Formula, Theory, Remark, Electron barrier from the first layer into the second [eV]
AlAs/AlAs0.875P0.125 on InP(001), ML-HSE06 + SOC, this method failed a lab check, -0.07
AlAs1−xPx (x = 0.1875)/In0.375Al0.4375Ga0.1875Sb heterojunction grown on In0.375Al0.625As(001), ML-HSE06 + SOC, this method failed a lab check, 0.33
InAs0.6875P0.3125/In0.375Ga0.625As on InAs(001), ML-HSE06 + SOC, this method failed a lab check, -0.07
CdS1−xSex (x = 0.5625)/AlxGa1−xSb (x = 0.6875) heterojunction grown on In0.375Ga0.625Sb(001), ML-HSE06 + SOC, this method failed a lab check, 1.11
GaAs/Hg0.0625Zn0.9375Se on GaAs(001), ML-HSE06 + SOC, this method failed a lab check, -0.03
InxGa1−xAs (x = 0.6875)/InAs heterojunction grown on In0.5Ga0.5As(001), ML-HSE06 + SOC, this method failed a lab check, -0.07
In0.3125Al0.6875As0.5Sb0.5/InAs1−xPx (x = 0.875) heterojunction grown on GaSb(001), ML-HSE06 + SOC, this method failed a lab check, -0.72
In0.25Ga0.75P0.375Sb0.625/MgSe heterojunction grown on GaSb(001), ML-HSE06 + SOC, this method failed a lab check, 0.64
In0.5625Ga0.4375As0.0625Sb0.9375/AlSb heterojunction grown on GaSb(110), ML-HSE06 + SOC, this method failed a lab check, 0.58
In0.25Ga0.75As0.375P0.625/AlAs1−xPx (x = 0.6875) heterojunction grown on AlP(001), ML-HSE06 + SOC, this method failed a lab check, -0.48
In0.1875Al0.6875Ga0.125N/InxGa1−xN (x = 0.0625) heterojunction grown on GaN(0001), ML-HSE06 + SOC, this method failed a lab check, -0.40
Zn0.6875Cd0.3125S0.3125Se0.6875/Si0.6875Ge0.3125 on Si(110), ML-HSE06 + SOC, this method failed a lab check, 0.04
In0.5Ga0.5As0.9375Sb0.0625/ZnxMg1−xSe (x = 0.25) heterojunction grown on InP(001), ML-HSE06 + SOC, this method failed a lab check, 0.90
Ge/GaAs1−xSbx (x = 0.5) heterojunction grown on GaAs(110), ML-HSE06 + SOC, this method failed a lab check, 0.07
In0.9375Ga0.0625As0.9375Sb0.0625/GaAs1−xSbx (x = 0.875) heterojunction grown on In0.375Al0.625Sb(001), ML-HSE06 + SOC, this method failed a lab check, 0.60
GaP/InxGa1−xP (x = 0.625) heterojunction grown on GaAs(001), ML-HSE06 + SOC, this method failed a lab check, 0.01
ZnS1−xSex (x = 0.5625)/AlP heterojunction grown on GaAs0.375Sb0.625(110), ML-HSE06 + SOC, this method failed a lab check, 0.18
In0.125Ga0.875As0.8125P0.1875/Ge on Si0.5625Ge0.4375(001), ML-HSE06 + SOC, this method failed a lab check, 0.07
Si1−xGex (x = 0.53125)/In0.4375Ga0.5625As0.3125P0.6875 heterojunction grown on Si0.25Ge0.75(001), ML-HSE06 + SOC, this method failed a lab check, 0.21
CdSe/Hg0.0625Zn0.375Mg0.5625Se0.8125Te0.1875 on ZnTe(110), ML-HSE06 + SOC, this method failed a lab check, 0.64
In0.9375Al0.0625As/In0.75Ga0.25As0.75Sb0.25 on InAs(110), ML-HSE06 + SOC, this method failed a lab check, 0.03
In0.125Ga0.875As0.125Sb0.875/Al0.0625Ga0.9375As0.0625Sb0.9375 heterojunction grown on InP(001), ML-HSE06 + SOC, this method failed a lab check, 0.17
In0.625Ga0.375As/GaSb on GaSb(001), ML-HSE06 + SOC, this method failed a lab check, 0.86
InxGa1−xAs (x = 0.375)/AlxGa1−xN (x = 0.25) heterojunction grown on AlN(0001), ML-HSE06 + SOC, this method failed a lab check, 0.77